Approximate values: calculated results with some random noise added.

Question: For the interface of HgMgTe (Hg fraction 0.3125) with CdMgTe (Cd fraction 0.8125) (substrate: CdTe(001)), what is the conduction band discontinuity ΔE_c (positive if higher in the second layer) in approximate HSE06 + spin-orbit coupling? Answer: about 0.07 eV.
As for diffusion of the Si(Zn)-V(Zn) complex in zinc-blende ZnTe (q=0), the energy at the top of the highest solute-atom jump with approximate DFT (r2SCAN) comes out at about 1.96 eV.
Applied to the C-H pair (C(O)–H(i)) in monoclinic hafnium(IV) oxide (P21/c), approximate DFT (r2SCAN) gives the (+1/-1) transition level above the valence band as 2.32 eV.
The migration barrier in the (1 0 0) plane for interstitial F (F(i)) diffusion in monoclinic zirconium(IV) oxide (q=+1) (remark: The r2SCAN search in 96 sites also met a path whose top is at only about 1.8 eV; The lowest form's or the saddle's largest moves, in the smaller cell and then in HSE06, add up to over 0.8 Å, so HSE06's value is less sure; At the highest saddle the closed shell isn't the lowest electronic state; If the spin changes on the way, to 2 unpaired electrons, the barrier in r2SCAN could be as low as 1.91 eV), according to approximate DFT (r2SCAN), is 2.67 eV.
For NaF(100) [Fm-3m] deposited on PrOBr(001) [P4/nmm], the W_sep at the approximate r2SCAN+rVV10 level of theory is about 0.3 J/m2.
Approximate DFT (r2SCAN) three-dimensional migration energy for Nb migration by the vacancy mechanism in Ir (Fm-3m, fcc, on Ir's site, paired with a vacancy of Ir): about 2.57 eV.
For amorphous Ge0.9Al0.1O1.95 on 4H-SiC (remark: a learned potential made the glass; this method failed a lab check: barrier for electrons), the conduction band discontinuity ΔE_c (positive if higher in the insulator) at the approximate r2SCAN with hybrid band edges level of theory is 0.25 eV.
The energy barrier for migration along [0 0 1] that approximate DFT (r2SCAN) assigns to interstitial Ge (Ge(i)) diffusion in β-trisilicon tetranitride (q=+2) is 0.1 eV.
